Predictions of a model fitted to DFT for materials that may not exist (not calculations):

Formula; Theory; Remark; Mass density [g/cc]
amorphous P61B29Co5Hf5; ML-r2SCAN; a learned potential made the glass; 4.54